Crystal	Space group	Functional	Static permittivity
MgSiP2	P21/c	ML-r2SCAN meta-GGA	10.5